Estimated by a model fitted to DFT

RuAl(110)–Zr-terminated Zr₂SnC(0001) (211 MAX type) interface by surrogate r²SCAN+rVV10 (remark: this method has passed no lab check, and failed one on pairs that react) -> work of separation W_sep 4.54 J/m^2
orthorhombic Ni₃B(011) on an orthorhombic Ca₂Ge(011) substrate by surrogate r²SCAN+rVV10 (remark: this method failed a lab check: work of separation) -> work of separation W_sep 2.69 J/m^2
bcc W(110) on a tetragonal K₂PdCl₄(100) substrate by surrogate r²SCAN+rVV10 (remark: this method failed a lab check: work of separation) -> work of separation W_sep 0.19 J/m^2
orthorhombic Cr₃C₂(101) on a hexagonal AgCoO₂(101̄0) substrate by surrogate r²SCAN+rVV10 (remark: this method failed a lab check: work of separation) -> work of separation W_sep 2.79 J/m^2
Fd-3m LaMg2(111) on I4/mcm CuAl2(110) by surrogate r²SCAN+rVV10 -> work of separation W_sep 2.28 J/m^2
TiAl(101) on Ta-ended Ta2N(0001) (ε-Fe2N structure) by surrogate r²SCAN+rVV10 (remark: this method has passed no lab check, and failed one on pairs that react) -> work of separation W_sep 4.79 J/m^2
tetragonal Zr₃Si(100) on a TaN(101̄1) [P6̄2m] substrate by surrogate r²SCAN+rVV10 -> work of separation W_sep 4.06 J/m^2
cubic CsPbF₃(100) on a palmierite-type Ba₃P₂O₈(0001) substrate by surrogate r²SCAN+rVV10 -> work of separation W_sep 0.58 J/m^2
fcc Al(100) on a cubic ZrRh₃(111) substrate by surrogate r²SCAN+rVV10 -> work of separation W_sep 4.41 J/m^2
hexagonal C(0001) on a tetragonal Ni₂B(101) substrate by surrogate r²SCAN+rVV10 -> work of separation W_sep 0.62 J/m^2
bcc Li(110) on an antiperovskite Ti₃InN(110) substrate by surrogate r²SCAN+rVV10 -> work of separation W_sep 2.14 J/m^2
rhombohedral Ni₃Se₂(011̄2) on a tetragonal Mo₅Si₃(110) substrate by surrogate r²SCAN+rVV10 -> work of separation W_sep 2.7 J/m^2
L21 Co₂FeAl(100) on a tetragonal Cr₅B₃(001) substrate by surrogate r²SCAN+rVV10 -> work of separation W_sep 5.88 J/m^2
Imm2 Cu2GeTe3(010) on I4/mcm Ni2B(211) by surrogate r²SCAN+rVV10 -> work of separation W_sep 1.77 J/m^2
cubic Ir(111) on a hexagonal PdTe(101̄0) substrate by surrogate r²SCAN+rVV10 -> work of separation W_sep 2.33 J/m^2
hexagonal Mo₂GaC(101̄0) on an orthorhombic GdAlO₃(001) substrate by surrogate r²SCAN+rVV10 (remark: this method failed a lab check: work of separation) -> work of separation W_sep 1.12 J/m^2